Estimates, from a fitted model

For each compound: ML-estimated band gap [electron volts]; ML-estimated enthalpy of formation ΔH_f [eV/atom]; ML-estimated linear thermal expansion coefficient [10⁻⁶ K⁻¹]; ML-estimated compression modulus [GPa]; ML-estimated Debye temperature θ_D [kelvin]
Cu1.6Zn1.25Ge0.98S3.2Ag0.8 | 2.0 -0.47 10 75 297
Cu1.92Ni0.08PbO2 | 1.7 -0.79 11 58 209
ScKTe2O6 | 4.1 -2.03 18 37 281
CsTbSe2 | 2.9 -1.99 16 39 203
MnBa(GeN2)2 | 2.3 -0.58 7.0 120 426
Zn4CN4 | 2.8 -0.17 11 110 390
Sc2(MoO4)3 | 3.9 -2.56 9 27 320
Sm(AgS)3 | 1.8 -0.93 14 61 205
Cd3CeAs3 | 0.39 -0.58 13 57 221
TlErP2S6 (No. 2) | 2.5 -0.91 16 28 198
Bi3Cl2NaO4 | 3.1 -1.47 19 48 215
Al4BaO7 | 6.2 -3.47 6.0 110 519
Al0.81Ga0.19P | 2.5 -0.75 3.9 90 503
LiMn0.01Sb3Pb0.99S6 | 1.5 -0.48 17 30 205
Mg0.2Co0.8O | 2.9 -1.65 12 170 542
Cs2SeI6 | 1.3 -0.77 45 12 103